formula	symmetry	system	method	remark	E(−/0) - E_VBM [eV]
BaMg2P2	P-3m1	Sn on Ba's site	ML-r2SCAN+rVV10 with HSE06 band edges	further charges may be stable	1.75
Ba3Sn2P4	P21/c, no. 14	Si incorporated on the P sublattice (Si_P)	ML-HSE06	further charges may be stable	0.61
Y2Zr8O19	P-4m2	Nb on Zr's site	ML-HSE06	further charges may be stable	4.17
BaIn2O4	P21/c, no. 14	K incorporated on the Ba sublattice (K_Ba)	ML-r2SCAN with HSE06 band edges	further charges may be stable	0.71
Cu2MgSiS4	Pmn21	As on Mg's site	ML-HSE06	further charges may be stable	1.67
La2O3	P-3m1	F on O's site	ML-r2SCAN with HSE06 band edges	further charges may be stable	5.13
Li6Ho(ScO3)3	P21/c	Fe on O's site	ML-r2SCAN with HSE06 band edges	further charges may be stable; 4f levels left out	4.01
La2Pd2O5	P42/m, no. 84	N incorporated on the O sublattice (N_O)	ML-HSE06	further charges may be stable	1.54
HfS3	P21/m, no. 11	O incorporated on the S sublattice (O_S)	ML-DD-RSH-CAM	further charges may be stable	2.12
Ge3TeSe2	Cmc21, no. 36	Te interstitial (Te_i)	ML-r2SCAN with HSE06 band edges	further charges may be stable	0.53
Ag2InAlO4	P-3m1	N on O's site	ML-HSE06	further charges may be stable	0.79
Ba2Ge	Pnma	B on Ge's site	ML-r2SCAN with HSE06 band edges	further charges may be stable	0.36
Ba3SnP3	P21/c	Ge on P's site	ML-r2SCAN+rVV10 with HSE06 band edges	further charges may be stable	0.41
CuMg2AlSe4	I-42m, no. 121	C incorporated on the Se sublattice (C_Se)	ML-r2SCAN with HSE06 band edges	further charges may be stable	1.17
MgSiO3	C2/c, no. 15	Li incorporated on the Mg sublattice (Li_Mg)	ML-DD-RSH-CAM	further charges may be stable	2.74
TeS	P1, no. 1	missing Te atom (v_Te)	ML-HSE06	further charges may be stable	0.49
Cu(C4H4N2)(OCN)	P21, no. 4	missing H atom (v_H)	ML-HSE06	further charges may be stable	1.28
Bi2C3O9	P63/m, no. 176	missing C atom (v_C)	ML-r2SCAN with HSE06 band edges	further charges may be stable	2.07
AlGa3N4	Cm	interstitial N	ML-r2SCAN with HSE06 band edges	further charges may be stable	2.62
orthorhombic Ca2Sn	-	Ga incorporated on the Sn sublattice (Ga_Sn)	ML-r2SCAN with HSE06 band edges	further charges may be stable	0.06
RbKNaAs	P-3m1, no. 164	Mg incorporated on the As sublattice (Mg_As)	ML-HSE06	further charges may be stable	1.05
Ca5SnS6	C2/m, no. 12	Sn antisite on the Ca site (Sn_Ca)	ML-r2SCAN+rVV10 with HSE06 band edges	further charges may be stable	2.22
Na4Li2GeSbS2	P1, no. 1	missing Li atom (v_Li)	ML-r2SCAN with HSE06 band edges	further charges may be stable	0.25
cubic perovskite CsMgF3	-	F interstitial (F_i)	ML-r2SCAN with HSE06 band edges	further charges may be stable	3.41
CdP2	P43212	Ge on P's site	ML-r2SCAN with HSE06 band edges	further charges may be stable	0.78
BaTl2O(GdO3)2	R32, no. 155	missing O atom (v_O)	ML-r2SCAN with HSE06 band edges	further charges may be stable	2.50
GdWN3	P21/m	Gd vacancy	ML-HSE06	further charges may be stable	1.12
AgCuCdSiS4	I-4, no. 82	Nb incorporated on the Si sublattice (Nb_Si)	ML-r2SCAN with HSE06 band edges	further charges may be stable	2.05
CsFeP2O7	P21/c, no. 14	Ga incorporated on the Fe sublattice (Ga_Fe)	ML-HSE06	further charges may be stable	3.42
ZrSi2O6	P21/c, no. 14	Si antisite on the Zr site (Si_Zr)	ML-r2SCAN with HSE06 band edges	further charges may be stable	5.46
BaSn7P10	P1	Ge on Sn's site	ML-HSE06	further charges may be stable	1.40
CsNaIn2Te4	P4/mcc, no. 124	C incorporated on the In sublattice (C_In)	ML-DD-RSH-CAM	further charges may be stable	1.62